Task: estimate the ML-r2SCAN+rVV10 result for Fm-3m Li2S(110) on P4mm PbTiO3(210), fit 2.
Answer: interface dipole potential step ΔV 0.27 eV

Task: estimate the ML-r2SCAN+rVV10 result for P63mc ZnO(0001)A on Fd-3m Si(100).
Answer: interface dipole potential step ΔV -0.25 eV

Q: What does ML-r2SCAN+rVV10 give for Ge2As2Te5 (0001) on top of NaYS2 (0001)?
A: The interface dipole potential step ΔV is 0.98 eV.

Task: estimate the ML-r2SCAN+rVV10 result for HfGeO4 (001) on top of RhF3 (01-12).
Answer: interface dipole potential step ΔV -1.27 eV

Q: What does ML-r2SCAN+rVV10 give for TaB (111) on top of hexagonal MoS2 (0001)?
A: The interface dipole potential step ΔV is -0.36 eV.

Q: What does ML-r2SCAN+rVV10 give for Pbcn Mo2C(101) on Pm-3m Sr3BiN(100), fit 2?
A: The interface dipole potential step ΔV is 2.21 eV.

Q: What does ML-r2SCAN+rVV10 give for Fd-3m LaRh2(100) on Pnma Sb2S3(100)?
A: The interface dipole potential step ΔV is -1.40 eV.

Q: What does ML-r2SCAN+rVV10 give for Pm-3m Fe4N(111) on I41/amd CaCrO4(110)?
A: The interface dipole potential step ΔV is -0.55 eV.

Task: estimate the ML-r2SCAN+rVV10 result for Li3N (11-20) on top of HgCdO2 (11-1).
Answer: interface dipole potential step ΔV -1.43 eV

Q: What does ML-r2SCAN+rVV10 give for GaAsO4 (0001) on top of cubic ZnS (110)?
A: The interface dipole potential step ΔV is 0.60 eV.

Q: What does ML-r2SCAN+rVV10 give for I-42m Cu2HgGeS4(001) on P3121 GeO2(10-11)?
A: The interface dipole potential step ΔV is -1.57 eV.

Task: estimate the ML-r2SCAN+rVV10 result for hexagonal NbN (10-10) on top of Sb2S3 (100).
Answer: interface dipole potential step ΔV 0.41 eV

Task: estimate the ML-r2SCAN+rVV10 result for TaP (103) on top of Si2N2O (110).
Answer: interface dipole potential step ΔV -0.16 eV

Task: estimate the ML-r2SCAN+rVV10 result for P-3m1 Rb2PtC2(10-10) on P21/c Bi2O3(10-1).
Answer: interface dipole potential step ΔV -1.44 eV

Task: estimate the ML-r2SCAN+rVV10 result for Lu (0001) on top of PbS (100).
Answer: interface dipole potential step ΔV -0.39 eV

Q: What does ML-r2SCAN+rVV10 give for Na (100) on top of WSe2 (0001)?
A: The interface dipole potential step ΔV is -1.32 eV.